compound, space group, method, remark, result
Ag2YLaGe2, P-3m1, ML-r2SCAN, -, bulk over shear modulus 1.80
Ga4InBa8, P6_3/mmc, ML-r2SCAN, -, reflectance (450 nm) 47.9 %
LuPtSc2, Cmcm, ML-r2SCAN, "probably metallic, and in good metals electrons carry most of the heat", minimum lattice thermal conductivity 0.540 W/(m K)
N4Nb8Na3Si, R-3m, ML-r2SCAN, -, lowest plasma frequency 1.68 eV